# ML estimates (not simulated directly)

Ba2 Li2 Nb4 O13 (I4/mmm) / ML-r2SCAN / electron density of states mass: 1.20 m_e
Ni1 O24 P6 Sc2 V3 (R3) / ML-r2SCAN+U / electron density of states mass: 14.4 m_e
C16H19OV (Pc) / ML-r2SCAN+rVV10 / electron density of states mass: 12.6 m_e
Cu3 K1 Re6 S8 Te3 (R3c) / ML-r2SCAN / electron density of states mass: 4.4 m_e
CsK2AsO4 (I-42m) / ML-r2SCAN / electron density of states mass: 0.45 m_e
Cd3 Cl8 Rb2 (C2/m) / ML-r2SCAN+rVV10 / electron density of states mass: 0.45 m_e
P1 Rh1 S1 (P213) / ML-r2SCAN / electron density of states mass: 4.5 m_e
Al1 Nd2 O13 P5 (P63) / ML-r2SCAN / electron density of states mass: 5.6 m_e